| Formula | Symmetry | Method | Result |
|---|---|---|---|
| NiMgLa2O6 | No. 148 | ML-r²SCAN+U | optical dielectric constant 6.04 |
| ZnMn2Sc6P4 | No. 189 | ML-r²SCAN | Drude plasma frequency 1.98 eV |